Estimated by a model fitted to DFT

crystal; system; method; result
ferroelectric orthorhombic HfO2; vacancy left by a missing Hf atom immediately neighbouring an interstitial O atom; estimated HSE06; binding energy of the complex formed via v_Hf(0) + O_i(0) → v_Hf–O_i(0) 2.22 eV
wurtzite GaN; C_Ga-Y_Ga pair; ML-HSE06; pair binding energy at total charge 0 0.75 eV